FeCo(PS3)2 in C2 | ML-r2SCAN+U | effective mass of holes: 4 m_e
Rb3KTl2Br6 in C2/m | ML-r2SCAN+rVV10 | effective mass of holes: 5 m_e
HgRb2RhF6 in R-3 | ML-r2SCAN meta-GGA | effective mass of holes: 5 m_e
Nd2Nb2Ga2O11 in Pnma | ML-r2SCAN meta-GGA | effective mass of holes: 4 m_e
PbZn(BO3)2 in R-3 | ML-r2SCAN+rVV10 | effective mass of holes: 1.9 m_e
CsCdZrF7 in Cmcm | ML-r2SCAN meta-GGA | effective mass of holes: 11 m_e
NdMnSiGe2N6 in Pmmn | ML-HSE06 with spin-orbit coupling where it matters, averaged at 300 K, over all directions | ⟨m_h*⟩ (HSE06): 2.0 m_e
Cs3Ca10Sb5Br3Cl5 in C2 | ML-r2SCAN+rVV10 | effective mass of holes: 1.2 m_e
Sr5Nb2O10 in Cmc21 | ML-r2SCAN meta-GGA | effective mass of holes: 12 m_e
ZnBiF5·2H2O in Imma | ML-r2SCAN+U | effective mass of holes: 2.3 m_e
Mg10GaTeSe4S4 in R3m | ML-r2SCAN meta-GGA | effective mass of holes: 1.1 m_e
Ba3In2O4Se2 in I4/mmm | ML-r2SCAN meta-GGA | effective mass of holes: 1.0 m_e
HgSO2Br in Pmmn | ML-r2SCAN+rVV10 | effective mass of holes: 1.0 m_e
CuNpO2(TeO3)2 in P-1 | ML-r2SCAN+rVV10 | effective mass of holes: 7 m_e
Na2P2S6 in Immm | ML-HSE06 with spin-orbit coupling where it matters, averaged at 300 K, over all directions | ⟨m_h*⟩ (HSE06): 1.4 m_e
T-GdTaO4 | ML-r2SCAN meta-GGA | effective mass of holes: 3.0 m_e
Sr2ThGeO6 in P1 | ML-r2SCAN meta-GGA | effective mass of holes: 3 m_e
V3Si2O5(OH)4 in P31m | ML-r2SCAN+U | effective mass of holes: 11 m_e
Ba6NpBiPd2O14 in P63mc | ML-r2SCAN meta-GGA | effective mass of holes: 8 m_e
Ni2ZrRuCl12 in P2/c | ML-r2SCAN+rVV10 | effective mass of holes: 8 m_e
Na8AlTc7H4Cl28 in P-1 | ML-r2SCAN+rVV10 | effective mass of holes: 22 m_e
KRb7H8S8 in P4/nmm | ML-r2SCAN+rVV10 | effective mass of holes: 6 m_e
CsAgRh2Se4O16 in P3 | ML-r2SCAN meta-GGA | effective mass of holes: 13 m_e
Cs2Ti7Mn2H16Cl6 in P21/c | ML-r2SCAN+U+rVV10 | effective mass of holes: 9 m_e